{"formula": "MoSi2-type TaNi2(001)/half-Heusler TmNiSb(100)", "xc": "ML-r2SCAN+rVV10", "remark": "this method failed a lab check", "interfacial work of separation [J/m²]": 3.22}